LaPdGa (Pmma) / ML-r²SCAN / elastic shear modulus: 24.0 GPa
BaCaNF (R3m) / ML-r²SCAN+rVV10 / bulk modulus B0: 61 GPa
amorphous BiWGaOx (Bi:W:Ga = 70:19:11) / ML-r²SCAN+rVV10 (remark: a learned potential made the glass) / modulus of elasticity in tension: 44.5 GPa
orthorhombic VB(010)/cubic Ge(110) interface / ML-r²SCAN+rVV10 (remark: this method failed a lab check) / interfacial work of separation: 3.57 J m⁻²